| Formula | Space group | Case | Theory | Remark | Result |
|---|---|---|---|---|---|
| cubic TiPtSn(110) deposited on trigonal La2O2Se(0001) | - | - | ML-r2SCAN+rVV10 | this method failed a lab check | work of separation 1.6 J/m² |
| Y2Ni2Ga3 | Cmcm | Ni/Ga site exchange, charge: 0 | ML-r2SCAN meta-GGA | - | energy to exchange two nearby atoms 0.8 eV |
| interface between Ti0.8Nd0.2O1.9 and 3C-SiC | - | - | ML-r2SCAN with hybrid band edges | a learned potential made the glass; this method failed a lab check; 4f levels left out | electron barrier 1.1 eV |
| ZrO2–Ti3Tl interface | - | - | ML-r2SCAN meta-GGA | a learned potential made the glass | unrelaxed work of separation 3.0 J/m² |